Predictions of a model fitted to DFT for real and hypothetical materials (not first-principles results):

- LuO4V [P2_1/c, No. 14], vacancy-mediated Lu self-diffusion, ion charge: 3, path: the easiest: ML-r2SCAN on a learned potential's paths migration energy ΔE_m 2.37 eV
- MnO3Zn [R-3, No. 148], vacancy-mediated Zn self-diffusion, ion charge: 2, path: the easiest: ML-r2SCAN on a learned potential's paths migration energy ΔE_m 0.92 eV
- As2Ge5Se8 [P-3m1, No. 164], vacancy-mediated Se self-diffusion, path: the easiest: ML-r2SCAN+rVV10 on a learned potential's paths migration energy ΔE_m 0.98 eV
- hexagonal InO3Y [P6_3cm, No. 185], vacancy-mediated Y self-diffusion, ion charge: 3, path: the easiest: ML-HSE06 on a learned potential's paths migration energy ΔE_m 2.82 eV
- AlO5SbSr2 [Pca2_1, No. 29], vacancy-mediated Sr self-diffusion, ion charge: 1, path: the easiest: ML-HSE06 on a learned potential's paths migration energy ΔE_m 1.28 eV
- CLa2N2O2 [P-3m1, No. 164], vacancy-mediated O self-diffusion, ion charge: -2, path: the easiest: ML-HSE06 on a learned potential's paths migration energy ΔE_m 0.55 eV
- Al2ZrO5 [P-1], Al migration by the vacancy mechanism, charge: 2, path: the easiest: ML-HSE06 on a learned potential's paths migration energy ΔE_m 1.76 eV
- C11H12O5S [P-1, No. 2], vacancy-mediated H self-diffusion, ion charge: 1, path: the easiest: ML-r2SCAN on a learned potential's paths migration energy ΔE_m 0.66 eV
- Zn2Ge3O8 [P-3], O migration by the vacancy mechanism, charge: -2, path: the easiest: ML-HSE06 on a learned potential's paths migration energy ΔE_m 1.02 eV
- BeCdTe2 [P-4m2, No. 115], interstitial Te diffusion, path: the easiest: ML-HSE06 on a learned potential's paths migration energy ΔE_m 0.19 eV
- Ge2O6Pb [P4_2/mnm, No. 136], vacancy-mediated O self-diffusion, ion charge: -2, path: the easiest: ML-r2SCAN on a learned potential's paths migration energy ΔE_m 1.07 eV
- Mg4TeS3 [P-43m], Mg migration by the vacancy mechanism, charge: 2, path: the easiest: ML-HSE06 on a learned potential's paths migration energy ΔE_m 0.69 eV
- Au3PSe4 [P-3m1], Se migration by the vacancy mechanism, charge: 2, path: the easiest: ML-r2SCAN+rVV10 on a learned potential's paths migration energy ΔE_m 0.98 eV
- B2Y [P6/mmm, No. 191], vacancy-mediated B self-diffusion, path: the easiest: ML-r2SCAN on a learned potential's paths migration energy ΔE_m 2.51 eV
- Lu2O4Zn [Cmcm, No. 63], interstitial O diffusion, ion charge: -2, path: the easiest: ML-HSE06 on a learned potential's paths migration energy ΔE_m 0.70 eV
- MgO5Si2 [Cmcm, No. 63], vacancy-mediated Mg self-diffusion, ion charge: 2, path: the easiest: ML-HSE06 on a learned potential's paths migration energy ΔE_m 1.23 eV
- Ba15Sn2Ge4As6P12 [Pbam], Ba migration by the interstitial mechanism, charge: 2, path: the easiest: ML-r2SCAN+rVV10 on a learned potential's paths migration energy ΔE_m 0.82 eV
- Ag2MgSe4Si [Pmn2_1, No. 31], vacancy-mediated Ag self-diffusion, ion charge: 1, path: the easiest: ML-HSE06 on a learned potential's paths migration energy ΔE_m 0.47 eV
- AgMgGaSe3 [Cm], Ag migration by the interstitial mechanism, charge: 1, path: the easiest: ML-r2SCAN+rVV10 on a learned potential's paths migration energy ΔE_m 0.08 eV
- Ba4MoO12SSr2 [P2, No. 3], vacancy-mediated Ba self-diffusion, ion charge: 2, path: the easiest: ML-HSE06 on a learned potential's paths migration energy ΔE_m 1.29 eV
- BLuMg2O5 [Pbam, No. 55], vacancy-mediated B self-diffusion, ion charge: 2, path: the easiest: ML-HSE06 on a learned potential's paths migration energy ΔE_m 2.03 eV
- O12Ta2Y5 [C2/m, No. 12], vacancy-mediated Y self-diffusion, ion charge: 3, path: the easiest: ML-HSE06 on a learned potential's paths migration energy ΔE_m 2.82 eV
- periclase (MgO), interstitial O diffusion, path: the easiest: ML-r2SCAN on a learned potential's paths migration energy ΔE_m 0.86 eV
- Co2EuSn9 [P6/mmm, No. 191], vacancy-mediated Eu self-diffusion, path: the easiest: ML-r2SCAN on a learned potential's paths migration energy ΔE_m 1.92 eV